ML estimates for known or invented materials (not first-principles results)

We ran ML-r2SCAN+rVV10 on a chromium(111) [Im-3m]/samarium(0001) [P63/mmc] stack (remark: this method failed a lab check) and found that its work of interfacial separation is 3.12 J/m2. When Hf3Co (Pm-3n) is calculated with ML-DFT (r2SCAN), the electron-phonon resistivity at 300 K is 119 μΩ cm. When the (0 0 1) surface of Sr2Ge (distrontium germanide) (Pnma) is calculated with ML-r2SCAN+rVV10, the IP is 2.45 eV. We ran ML-r2SCAN+rVV10 with HSE06 band edges on P21/c As2S3(010) on F-43m ZnSe(110) and found that its Ev(As2S3) - Ev(ZnSe) is -0.44 eV. When a neutral missing O atom in NaHg11Zn5RuO18 (P1) (O-rich) is calculated with ML-DFT (r2SCAN), the formation enthalpy is 1.55 eV. We ran ML-r2SCAN+rVV10 on a learned potential's paths on Mn diffusion via vacancies in MnGa2Se2S2 (P1) (ion charge: 2, path: the easiest) and found that its activation barrier for hopping is 0.98 eV. We ran ML-r2SCAN+rVV10 on ordered TlSb0.5P0.5 (P-4m2) and found that its predicted E_gap is 0.00 eV. When gallium arsenide (001) contacted by MoRh3 is calculated with ML-r2SCAN with HSE06 band edges (remark: this method failed a lab check), the electron injection barrier is 0.69 eV. We ran ML-hybrid DFT (HSE06) on the (010) surface of Cs4MgAs2S8 (P-1) (from the bulk band edges) and found that its IP is 4.96 eV. When NaInSb4 (F222) is calculated with ML-hybrid DFT (HSE06), the predicted E_gap is 0.82 eV. When a tantalum disulfide (0001) [P63/mmc]/iridium oxide (110) [P42/mnm] stack is calculated with ML-r2SCAN+rVV10 (remark: this method failed a lab check), the work of interfacial separation is 0.65 J/m2. When α-LiFeO2-type lithium indium oxide is calculated with ML-HSE06, on the structure from r2SCAN, the ε∞ (HSE06) is 3.71.